Q: What does ML-r2SCAN+U, with HSE06's ε∞ give for ordered LaWBr₀.₄Cl₀.₆O₄ (P2₁/c, #14)?
A: The static dielectric constant is 16.

Task: estimate the ML-r²SCAN result for Na(SeO₃)F (P2₁/m, #11).
Answer: static dielectric constant 4.7

Q: What does ML-r2SCAN and HSE06 give for Na₂CuP₂O₇ (P4̄2₁m, #113)?
A: The static dielectric constant is 6.2.

Task: estimate the ML-r2SCAN and r2SCAN+rVV10 result for KTl₂UBr₈ (P2/m, #10).
Answer: static dielectric constant 10

Task: estimate the ML-r2SCANh result for Ti₃GeO₈ (P4₂/mcm, #132).
Answer: static dielectric constant 79

Task: estimate the ML-r²SCAN result for Sr₂ZrSe₄ (P1̄, #2).
Answer: static dielectric constant 22

Task: estimate the ML-r2SCAN0 result for Ca₉Ga₂As₆O₂₇ (P2₁/m, #11).
Answer: static dielectric constant 13

Q: What does ML-r²SCAN give for Ca₃(GaO₃)As (P6₃/mmc, #194)?
A: The static dielectric constant is 14.